Properties predicted by machine learning for real and hypothetical materials (not first-principles results):

| Formula | Symmetry | Case | Theory | Formation energy E_f [eV] |
|---|---|---|---|---|
| Cr2VBO6 | P21/c | neutral vacant oxygen site, O-rich | ML-r²SCAN | 5.65 |
| La4B6O15 | R3 | neutral vacant oxygen site, O-rich | ML-r²SCAN | 6.09 |
| intermetallic La2Pt2In | Cmmm | neutral vacant lanthanum site, La-rich | ML-r²SCAN | 3.48 |
| ZnAl2GeN4 | I-42m | neutral vacant germanium site, Ge-rich | ML-r²SCAN | 8.34 |
| Al2Cr4Se9 (aluminum chromium selenide) | P-3c1 | neutral vacant aluminum site, Al-rich | ML-r²SCAN | 3.59 |
| MgTi3N4 | Pm-3m | neutral N vacancy, N-rich | ML-r²SCAN | 3.05 |
| ordered W0.75Mo0.25 | Fm-3m | neutral vacant tungsten site, W-rich | ML-r²SCAN | 3.31 |
| NaSbS2 | C2/c | neutral S vacancy, S-rich | ML-r²SCAN | 1.66 |
| V5C6 (vanadium carbide) | P63/mcm | neutral vacant carbon site, C-rich | ML-r²SCAN | -0.23 |
| Ca2Ga2N3 (calcium gallium nitride) | C2/m | neutral vacant nitrogen site, N-rich | ML-r²SCAN | 2.43 |
| uranium(V) oxide | P21 | neutral vacant uranium site, U-rich | ML-r²SCAN | 10.53 |
| Pr4Si2Sn2Po7S7 | Cm | neutral vacant sulfur site, S-rich | ML-HSE06 | 2.78 |
| LiCuRh6O12 (lithium copper rhodium oxide) | I4/mmm | neutral vacant oxygen site, O-rich | ML-r²SCAN | 2.62 |
| intermetallic Sc9Co3Sn4 | Pm-3m | neutral vacant scandium site, Sc-rich | ML-r²SCAN | 0.53 |
| Ca3SiO4(O2) | C2/c | neutral vacant silicon site, Si-rich | ML-r2SCAN+rVV10 | 12.88 |
| Ca3La2Sb3O14 | C2/m | neutral O vacancy, O-rich | ML-r²SCAN | -0.20 |
| CrTi4O5 (chromium titanium oxide) | I4/mmm | neutral vacant oxygen site, O-rich | ML-r²SCAN | 5.22 |
| TlSn | Fm-3m | neutral Tl vacancy, Tl-rich | ML-r2SCAN+rVV10 | 0.48 |
| intermetallic V2MoCr | F-43m | neutral vacant chromium site, Cr-rich | ML-r²SCAN | 2.59 |
| vanadium monophosphide | P-6m2 | neutral vacant phosphorus site, P-rich | ML-r²SCAN | 3.99 |
| CaPd5 | P6/mmm | neutral Pd vacancy, Pd-rich | ML-r²SCAN | 0.90 |
| In2TiGa | Fm-3m | neutral In vacancy, In-rich | ML-r²SCAN | 0.08 |
| Li2BaMnV2O8 | P-3 | neutral vacant oxygen site, O-rich | ML-r2SCAN+U | 5.28 |
| AgGe | Pnma | neutral Ag vacancy, Ag-rich | ML-r²SCAN | 0.38 |
| HoBeSi | P-6m2 | neutral Be vacancy, Be-rich | ML-r²SCAN | 1.75 |
| Mg2Cd6Ga2Fe6Se5S15 | C2/c | neutral vacant selenium site, Se-rich | ML-r2SCAN+rVV10 | 2.39 |
| Ag2HgSnTe2S2 | C2 | neutral vacant sulfur site, S-rich | ML-r2SCAN+rVV10 | 1.38 |
| Mg3MnTe4 (magnesium manganese telluride) | P-43m | neutral vacant tellurium site, Te-rich | ML-r²SCAN | 3.98 |
| intermetallic CaTi4 | R-3m | neutral vacant calcium site, Ca-rich | ML-r²SCAN | 1.55 |
| Sr3Ga3Ge2TaO14 | P321 | neutral Sr vacancy, Sr-rich | ML-r²SCAN | 11.12 |
| Ni3Ge18Mo7C2 | R-3m | neutral vacant molybdenum site, Mo-rich | ML-r²SCAN | 2.37 |
| Hf2Cu3In2 | R3m | neutral In vacancy, In-rich | ML-r²SCAN | 2.32 |